ScHfV2O6 [P1, No. 1] by ML-r2SCAN+U -> bulk modulus B0 193 GPa